Machine-learning estimates, not calculations

When tungsten substituting for hafnium beside a Te_O substitution in HfO2 in Pca21 is calculated with estimated HSE06, the binding energy associated with Te_O(0) + W_Hf(-1) → Te_O–W_Hf(-1) is 1.19 eV.
When substitutional Ca on the Ga sublattice paired with a vacancy on the P site in zinc-blende GaP in F-43m is calculated with ML-estimated HSE06, the complex binding energy for total charge -1 is 1.17 eV.